# Learned estimates of DFT results for known or invented materials (not first-principles results)

At the ML-r²SCAN+rVV10 level, hexagonal Ag2ZnGeSe3S (P63/mmc) shows a bulk modulus of 58 GPa.

At the ML-r²SCAN level, monoclinic Sr3RhCu (P21/m) shows a bulk modulus of 25.9 GPa.

According to ML-r²SCAN, BaCa2O3 (P63/mmc) has a bulk modulus of 98 GPa.

According to ML-r²SCAN, monoclinic SnGe2O6 (C2) has a bulk modulus of 23.5 GPa.

According to ML-r²SCAN+rVV10, cubic Th4AuAs3 (Pm-3m) has a bulk modulus of 108 GPa.

At the ML-r²SCAN+rVV10 level, tetragonal CuBe2GaSe4 (I-42m) shows a bulk modulus of 78 GPa.

According to ML-r²SCAN, Ba2SnP2O7 (P21/c) has a bulk modulus of 42.2 GPa.

According to ML-r²SCAN, tetragonal YPt3Ta (I4mm) has a bulk modulus of 182 GPa.

At the ML-GGA-PBEsol level, WFeAs (Cm) shows a bulk modulus of 230 GPa.

At the ML-r²SCAN level, tetragonal Li4La4FeGe3As4O5 (P-42m) shows a bulk modulus of 71 GPa.

According to ML-r²SCAN, tetragonal Ta9Si2IrRu6 (I4/mcm) has a bulk modulus of 266 GPa.

According to ML-r²SCAN, La2AlP3 (C2/c) has a bulk modulus of 71 GPa.

At the ML-r²SCAN level, monoclinic Ba2MgUO6 (P21/c) shows a bulk modulus of 110 GPa.

At the ML-r²SCAN+U level, orthorhombic Co3Ir2O7 (Pmn21) shows a bulk modulus of 191 GPa.

At the ML-r²SCAN level, Nd8Zr2In (C2/m) shows a bulk modulus of 39.4 GPa.

At the ML-r²SCAN level, rhombohedral Th2Mg3Mn4CN6 (R3m) shows a bulk modulus of 129 GPa.